Approximate values from a learned model for possibly hypothetical materials.

Calculations on Fe3Mg4Te8Zn [#144] with ML-GW (G0W0 from r²SCAN) yield a predicted band gap of 1.53 eV.